Within ML-r2SCAN, the (1-10) surface of InFe16Sn7Ge8 (P-1) is found to have a surface formation energy of 0.99 J/m^2.